ML estimates for possibly hypothetical materials.

Within ML-r2SCAN+rVV10, monoclinic gallium trichloride (GaCl$_3$) in C2/m is found to have a mean electron mass of 0.74 m_e.
Within ML-r2SCAN+rVV10, triclinic gold(II) sulfate (AuSO$_4$) in P-1 is found to have a mean electron mass of 5.9 m_e.
Within ML-r2SCAN+rVV10, Y2Bi2Te4S in P-3m1 is found to have a mean electron mass of 0.35 m_e.
Mn3H9N3O3 in Pn-3 was studied in ML-r2SCAN+rVV10, where its mean electron mass equals 0.52 m_e.
Within ML-r2SCAN+rVV10, rhombohedral K$_3$AuSe$_2$ in R-3c is found to have a mean electron mass of 0.42 m_e.
Within ML-DFT-r2SCAN, Ba2O(SO4) in C2/m is found to have a mean electron mass of 0.63 m_e.
K3LaSc2S6 in C2/m was studied in ML-r2SCAN+rVV10, where its mean electron mass equals 0.79 m_e.
Within ML-DFT-r2SCAN, tetragonal Sr$_2$PtO$_4$ in I4$_1$/acd is found to have a mean electron mass of 1.24 m_e.